Neural-network predictions for materials that may not exist.

ML-r²SCAN+U run on monoclinic MgHfV2O8 in Pc, no. 7 finished: formation energy from the elements = -2.87 eV/atom